Output of a DFT surrogate for materials that may not exist (not simulated directly):

Calculations on Mn2ZnPSe4 (space group P-3m1) with ML-DFT-r2SCAN (remark: without LO-TO splitting) yield a top zone-centre optical mode of 344 cm^-1.